Learned estimates of DFT results for known or invented materials (not first-principles results).

| Compound | Space group | Method | Remark | Result |
|---|---|---|---|---|
| ZnMoFeCoSi2 | R3m | ML-r2SCAN meta-GGA | - | shear modulus 89 GPa |
| Li24B3V3(PO4)8 | P321 | ML-r2SCAN+rVV10 | - | formation energy -2.36 eV/atom |
| amorphous Si71B29 at 2.791 g/cm³ | - | ML-r2SCAN+rVV10 | a learned potential made the glass | formation energy 0.33 eV/atom |
| largely disordered Nb3W on amorphous HfO2 with 4.5 O/nm² between them | - | ML-r2SCAN meta-GGA | a learned potential made the glass | unrelaxed work of separation 3.37 J/m² |